Estimates, from a fitted model

Columns: ML-estimated band gap [eV]; ML-estimated compression modulus [gigapascals]; ML-estimated thermal conductivity κ [W/m·K]
Cs<sub>3</sub>V<sub>5</sub>S<sub>14</sub>, 0.92, 19, 1.11
Cd4SO2Te, 1.23, 67, 1.79
CsBSe<sub>2</sub>, 2.87, 12, 1.24
NaAlSnS<sub>4</sub>, 2.88, 22, 1.52
K3Gd3In4Si3Se18, 2.37, 29, 0.62
CsYbO2, 4.24, 78, 2.46
Ca2 Cd1 Mo1 O6, 2.83, 130, 2.23
Al<sub>4</sub>S<sub>3</sub>N<sub>2</sub>, 3.71, 75, 8.2
Sr<sub>2</sub>V<sub>3</sub>S<sub>5</sub>O<sub>18</sub>, 2.39, 43, 1.86
DyScTeO<sub>6</sub>, 4.18, 160, 4.45
In13.45Bi12.55S38, 1.38, 43, 0.82
Co<sub>1.95</sub>Cu<sub>0.05</sub>Te<sub>3</sub>O<sub>8</sub>, 3.33, 41, 1.81
Cs<sub>2</sub>CeAsS<sub>4</sub>, 2.36, 23, 0.70
Ba<sub>2</sub>SnTe<sub>4</sub>, 0.96, 22, 0.62
Sr<sub>2</sub>Ni<sub>0.2</sub>Zn<sub>0.8</sub>MoO<sub>6</sub>, 2.46, 140, 2.25
KPbCO3F, 4.37, 39, 1.00
N<sub>0.9</sub>C<sub>0.1</sub>, 5.30, 9, 2.84
samarium oxyfluoride (SmOF) [#129], 6.05, 130, 4.51
MnC4O6 [No. 58], 4.27, 38, 3.89
AgBiO<sub>2</sub>, 2.15, 63, 1.75
MgInScTe<sub>4</sub>, 1.07, 30, 0.99
K<sub>5</sub>Zn<sub>4</sub>Sn<sub>5</sub>H<sub>4</sub>Se<sub>17</sub>N, 2.00, 21, 0.70
AgHgAs<sub>0.85</sub>Sb<sub>0.15</sub>S<sub>3</sub>, 1.95, 33, 0.329
ZnInPSe<sub>0.97</sub>S<sub>0.03</sub>, 1.83, 65, 6.5